A fitted model's guesses for known or invented materials (not simulated directly):

ML-r2SCAN meta-GGA predicts that the PbBe/a-Al2O3 interface (remark: a learned potential made the glass; this method failed a lab check) has a WF_eff of 3.81 eV.
ML-DD-RSH-CAM with spin-orbit coupling gives SrPbO2 (space group #12) an estimated band gap of 3.66 eV.